Approximate values from a learned model for known or invented materials.

Task: estimate the ML-r²SCAN result for LiNdSb4N8 (Pnma).
Answer: modulus of elasticity in tension 202 GPa

Q: What does ML-GGA-PBEsol give for EuZr4CrGa2Bi3 (I4mm)?
A: The modulus of elasticity in tension is 107 GPa.